amorphous HfAlYOx (Hf:Al:Y = 51:37:12); ML-r2SCAN+rVV10 (remark: a learned potential made the glass); density: 7.1 g/cm³
CaZrTi2C2N2 (space group P1); ML-r²SCAN; mean lattice thermal conductivity with one isotope of each element at 300 K by the Boltzmann equation in r2SCAN: 10 W/(m K)
amorphous TiAlHfZrOx (Ti:Al:Hf:Zr = 67:20:8:5); ML-r2SCAN+rVV10 (remark: a learned potential made the glass); density: 4.4 g/cm³
ordered Hg0.75Cd0.25S (space group P-43m), (100) facet; ML-r²SCAN; ionization potential: 5.8 eV
LiZnGaF6 (space group P-31c), at a temperature of 300 K; ML-r²SCAN; isotopically pure lattice thermal conductivity: 4 W/(m K)
ordered Sn0.75Ge0.25As2O5 (space group I-42m); ML-r²SCAN; shear modulus: 26 GPa
CsAlTeS (space group Cc); ML-r2SCAN+rVV10; hole mass: 1.5 m_e
Ho2NiGe4O12 (space group Pnma); ML-r2SCAN and HSE06; electronic permittivity: 3.3
Al0.875In0.125P/Al0.375Ga0.625As0.9375Sb0.0625 interface on a (001) AlAs0.875Sb0.125 substrate; ML-HSE06+SOC (remark: this method failed a lab check); hole barrier from the first layer into the second: -0.7 eV
Al0.3125Ga0.6875As/In0.25Ga0.75As0.1875P0.8125 on GaAs(001); ML-HSE06+SOC (remark: this method failed a lab check); electron barrier from the first layer into the second: 0.0 eV
KBa2RuNb2O9 (space group P2/m); ML-r²SCAN; shear modulus: 104 GPa
amorphous Bi-Mg-B-O-N (cation ratio Bi:Mg:B = 51:32:17, N/(N+O) = 0.15); ML-r2SCAN+rVV10 (remark: a learned potential made the glass); Young's modulus: 60 GPa